Machine-learning estimates for possibly hypothetical materials.

| Formula | Space group | Functional | Predicted V(dE_g/dV) [eV] |
|---|---|---|---|
| triclinic In3 S8 Sr2 Te1 | P1̄, no. 2 | ML-r2SCAN meta-GGA | 0.33 |